These calculated values have been blurred a little, so none is exact.

In the case of K solute in Au at 650 K, the GB segregation free energy from approximate DFT (r2SCAN) is -1.15 eV.
Note that the approximate DFT (r2SCAN) GB segregation free energy for Ni solute in Al at 500 K is about -0.60 eV.
At the approximate DFT (r2SCAN) level, the GB segregation free energy for Ti solute in Rh at 400 K is about -0.32 eV.
For the GB segregation free energy for Ba-doped hcp-Co at 600 K, the approximate DFT (r2SCAN) value is -1.37 eV.
The predicted GB segregation free energy for P solute in Au at 450 K, using approximate DFT (r2SCAN), is about -0.8 eV.
Modelling Mo-doped hcp-Co at 450 K with approximate DFT (r2SCAN), one finds that the GB segregation free energy is -0.08 eV.
The value we adopt for the approximate DFT (r2SCAN) GB segregation free energy of Re solute in Pd at 450 K is about -0.68 eV.
According to approximate DFT (r2SCAN), the GB segregation free energy for Hg solute in Ru at 600 K equals about -1.1 eV.
This section concerns Mn in Ni at 750 K, whose GB segregation free energy in approximate DFT (r2SCAN) is -0.5 eV.
The GB segregation free energy that approximate DFT (r2SCAN) assigns to B solute in Cu at 500 K is -1.60 eV.
We consider O in Ti at 700 K, for which the approximate DFT (r2SCAN) GB segregation free energy is -0.02 eV.
For Cd solute in Mo at 500 K, we find the approximate DFT (r2SCAN) GB segregation free energy to be -1.1 eV.
If you need the GB segregation free energy for Hg in W at 750 K, approximate DFT (r2SCAN) gives about -1.72 eV.
The approximate DFT (r2SCAN) value of the GB segregation free energy for Hg solute in Mo at 650 K is -1.1 eV.
Note that the approximate DFT (r2SCAN) GB segregation free energy for Ni solute in Au at 550 K is 0.00 eV.
For Si solute in Pt at 450 K, approximate DFT (r2SCAN) gives the GB segregation free energy as -1.2 eV.
Entry for K solute in Co at 400 K: approximate DFT (r2SCAN) GB segregation free energy = -2.6 eV.
The approximate DFT (r2SCAN) number for the GB segregation free energy of O solute in W at 700 K is -3.01 eV.
